Surrogate-model predictions

{"formula": "diamond (carbon)", "case": "Ag–C complex (Ag_C–C_i)", "xc": "ML-predicted HSE06", "remark": "shallow levels aren't counted", "charge-state transition level (3-/2-) referenced to the VBM [eV]": 4.97}